Surrogate-model predictions

- α-quartz SiO2, interstitial Cu atoms with charge 0: ML-predicted r2SCAN hopping barrier for long-range diffusion 0.14 eV
- bixbyite scandia, interstitial vanadium diffusion, q = +1: surrogate HSE06 migration barrier 1.97 eV
- CdTe in F-43m, substitutional W on the Cd sublattice diffusing with a Cd vacancy carrying total charge -2, zinc-blende: ML-estimated HSE06 migration enthalpy 1.7 eV
- zinc-blende ZnS, Pt_i carrying total charge +1: ML-estimated r2SCAN rate-limiting migration barrier 0.44 eV
- Al2O3 in C2/m, Mo migration by the interstitial mechanism, θ-phase, charge 0: estimated r2SCAN diffusion barrier 0.49 eV
- CoSi2, Si-site Fe with an adjacent Si vacancy, fluorite-type: ML-estimated r2SCAN migration barrier 1.8 eV
- TaC, Be_Ta–V_Ta pair, rock-salt: surrogate r2SCAN migration barrier 4.19 eV
- bulk 2H-MoS2, +2 state of interstitially diffusing Pt: estimated r2SCAN migration energy 1.23 eV